These calculated values have been blurred a little, so none is exact.

[approximate r2SCAN] The solute-vacancy binding energy (positive if they attract) for Al migration by the vacancy mechanism in Ir (Fm-3m, fcc, on Ir's site, paired with a vacancy of Ir) is about -0.10 eV.
The approximate r2SCAN solute-vacancy binding energy (positive if they attract) for vacancy-mediated vanadium diffusion on the Au sublattice in fcc Au (Fm-3m, #225) is about 0.1 eV.
In approximate r2SCAN, the solute-vacancy binding energy (positive if they attract) associated with Co migration by the vacancy mechanism in W (Im-3m, bcc, on W's site, paired with a vacancy of W) is about 0.13 eV.
For reference, the approximate r2SCAN solute-vacancy binding energy (positive if they attract) for V_{Mo}-mediated Ta_{Mo} diffusion in bcc Mo (Im-3m, #229) is -0.02 eV.
The approximate r2SCAN solute-vacancy binding energy (positive if they attract) for V_{Ni}-mediated Mo_{Ni} diffusion in fcc Ni (Fm-3m, #225) is 0.07 eV.
This section concerns V_{Mo}-mediated In_{Mo} diffusion in bcc Mo (Im-3m, #229), whose solute-vacancy binding energy (positive if they attract) in approximate r2SCAN is 0.5 eV.
We consider Si migration by the vacancy mechanism in Ru (P63/mmc, hcp, on Ru's site, paired with a vacancy of Ru), for which the approximate r2SCAN solute-vacancy binding energy (positive if they attract) is about 0.33 eV.
Checked the approximate r2SCAN solute-vacancy binding energy (positive if they attract) for vacancy-mediated vanadium diffusion on the Rh sublattice in fcc Rh (Fm-3m, #225) and got -0.15 eV.
Evaluating the solute-vacancy binding energy (positive if they attract) for Mo migration by the vacancy mechanism in W (Im-3m, bcc, on W's site, paired with a vacancy of W) with approximate r2SCAN gives about 0.0 eV.
